Output of a DFT surrogate (not first-principles results)

According to ML-DFT-r2SCAN, ScTi9Al8B13 (space group P-3m1) has a ρλ product along the best axis of 16.3 ×10⁻¹⁶ Ω m².
According to ML-DFT-r2SCAN, the strontium calcium molybdenum nitride Sr$_{2}$CaMoN$_{4}$ (space group Pmn2$_{1}$, orthorhombic) has an electron polaron binding energy E$_{p}$ of 128 meV.
At the ML-DFT-r2SCAN level, the yttrium manganese silicide Y$_{2}$MnSi$_{2}$ (space group P4/mbm, tetragonal) shows a position of the reflectivity dip of 575 nm.
At the ML-DFT-r2SCAN level, the (001) face of KBF$_{4}$ (space group Pnma, orthorhombic) shows an E$_{SS}$ − E$_{V}$ (filled surface states) of 0.220 eV.
At the ML-DFT-r2SCAN level, Ti$_{4}$NbSnRh$_{4}$ intermetallic (space group R-3m, rhombohedral) shows a real relative permittivity (n² − k²) at 633 nm of 2.9.
According to ML-DFT-r2SCAN, the indium tantalum fluoride InTaF$_{6}$ (space group R-3m, rhombohedral) has a zero-point energy of 45.0 meV/atom.
According to ML-r2SCAN and HSE06, the yttrium magnesium aluminum sulfide Y$_{3}$MgAlS$_{7}$ (space group P6$_{3}$, hexagonal) has a maximum k_t² of 5.95 %.
At the ML-DFT-r2SCAN level, the barium niobium molybdenum nitride Ba$_{2}$NbMoN$_{5}$ (space group Cmc2$_{1}$, orthorhombic) shows a predicted bandgap volume deformation potential α$_{V}$ of 0.29 eV.
According to ML-DFT-r2SCAN, Ag$_{8}$Mg$_{2}$Sn intermetallic (space group C2/m, monoclinic) has an absorptive part of the interband relative permittivity at 1 eV of 33.9.
At the ML-DFT-r2SCAN level, SnPt$_{4}$Al intermetallic (space group Cmcm, orthorhombic) shows a DOS(E$_{F}$) (with SOC) of 0.290 per eV per atom.
According to ML-r2SCAN with HSE06 band edges, Cu on Zn's site in Bi6ZnO7(PO4)2 (space group C2) (in the growth that favours it most) (remark: further charges may be stable) has a ΔE$_{f}$(q = +1) with the Fermi energy at the VBM of -1.20 eV.
At the ML-r2SCAN with spin–orbit coupling level, the calcium magnesium antimonide Ca$_{5}$Mg$_{2}$Sb$_{6}$ (space group Pbam, orthorhombic) shows a conduction-band spin-splitting coefficient α of 0.0000 eV Å.